These calculated values have been blurred a little, so none is exact.

At the approximate HSE06 level, the complex binding energy (neutral pair from neutral constituents, energy cost of separating the pair) for the copper-sulfur pair (Cu_{i}–S_{O}) in α-quartz silicon(IV) oxide is about 0.51 eV.
Checked the approximate r²SCAN+rVV10 with HSE06 band edges φ_Bp for RbHoSe2(10-14) with a Cu3Au(110) overlayer (remark: this method failed a lab check: a barrier's change between two metals on one substrate; 4f levels left out) and got 1.32 eV.
Our approximate HSE06 + spin-orbit coupling estimate of the conduction band offset ΔE_c (positive if lower in AlSb) for AlSb/Al0.75In0.25Sb on GaSb(001) is about 0.3 eV.
Note that the approximate r2SCAN solute–vacancy pair binding energy (negative = repulsive) for Ru migration by the vacancy mechanism in W (Im-3m, bcc, on W's site, paired with a vacancy of W) is about 0.55 eV.
For MgCl2(0001) on a HgCdTe2(100) [zincblende (110)] substrate, the work of interfacial separation expected from approximate r²SCAN+rVV10 is about 0.52 J/m².
For the trap depth E_c − E_t (0/-) of the strontium-aluminum pair (Sr_{Hf}–Al_{Zr}) in monoclinic hafnium zirconate (Pc, #7, an ordered alloy) (remark: the host may rearrange around Al_Zr–Sr_Hf(0); the host may rearrange around Al_Zr–Sr_Hf(-1)), approximate HSE06 yields about 4.29 eV.
Q: What is the approximate HSE06 complex binding energy (Fermi level at the valence band maximum, energy cost of separating the pair) for the oxygen-oxygen pair (O_{S}–O_{S}) in tungstenite (tungsten(IV) sulfide) (P63/mmc, #194)? A: about 0.41 eV.
The approximate HSE06 segregation energy E_seg from the GaN interior for Cu as an interstitial at the interface of AlN on GaN(0001) (2.85×10¹⁴ per cm²) is 0.17 eV.
Approximate r2SCAN | N in place of Ge or Si at the interface of Si0.5Ge0.5 on Si(110) (1.19×10¹⁴ per cm²) (remark: another sort of site lies lower; the alloy is an ordered stand-in) | band offset shift (Si0.5Ge0.5 − Si) | about 0.00 eV
At the approximate r²SCAN (VASP, on a learned potential's structure, grain ang: 15, mesh ang: 45, relaxed ang: 10) level, the energy of segregation per defect for a (10-12) Ru GB with S solute in interstitial void 2 is -1.27 eV.
Question: For As2Te3(001) covered by KDyS2(10-11) (remark: 4f levels left out), what is the conduction band offset ΔE_c (positive if lower in As2Te3) in approximate r²SCAN+rVV10 with HSE06 band edges? Answer: 0.88 eV.
The approximate r2SCAN work of separation with slabs frozen at the interface geometry for Fe3Ni on amorphous Al2O3 (remark: a learned potential made the glass) is about 2.28 J/m².
